Estimates, from a fitted model

For each compound: ML-estimated static dielectric constant; ML-estimated band gap [electron-volts]; ML-estimated formation enthalpy [eV/atom]; ML-estimated volume per atom [Å³ per atom]
Gd2BeSiPbO7 | 21.1 4.5 -3.09 12.82
RbSInO | 9.0 3.0 -1.45 23.9
La0.41Y1.59O3 | 14.6 5.6 -3.89 15.44
Mg2Co2P2H12O15 | 7.0 3.8 -1.68 8.55
tetragonal CeSiS4 (I4_1/amd, #141) | 10.4 2.6 -1.55 23.2
Ca5Ta4O15 | 36.4 4.5 -3.31 12.55
KScAs2S7 | 11.0 2.2 -0.77 24.6
ZnMg(SiO3)2 | 8.2 7.1 -2.94 10.25
TbIn5SeO11 | 15.1 3.6 -2.01 12.93
CaBrI | 6.6 6.0 -2.10 36.8
YGeNbO6 | 18.0 4.1 -2.93 11.83
EuMoN3 | 24.1 1.1 -0.86 12.52
Zn0.98Mg0.02O | 8.1 3.3 -1.83 12.07
B3ErO10Sr4 | 10.5 6.0 -3.25 13.47
PdGe0.5Ru0.5F6 | 5.4 2.2 -1.95 13.30
Cu4B6O13 | 6.4 3.7 -2.10 9.05
Ca12TbTi3NbO22 | 26.8 3.9 -3.38 13.01
orthorhombic Cs0.96Rb0.04NdNb2O7 (Pmc2_1, #26) | 57 3.7 -3.06 15.08
CeZrTaO6 | 31.2 2.8 -3.59 13.30
SrSn(GeO3)3 | 8.7 4.6 -2.19 14.20
K2TiMo3Se12 | 13.0 1.1 -0.70 27.3
DyBiO3 | 30.5 2.9 -2.53 15.21
Ag3PS3 | 14.7 2.4 -0.23 20.6
rhombohedral NaZn4P3 (R-3m, #166) | 17.6 1.5 -0.40 18.88